| crystal | theory | unrelaxed work of separation [J/m²] |
|---|---|---|
| single-layer SnS2 in contact with TiN(110) | ML-r2SCAN+rVV10 | 4.40 |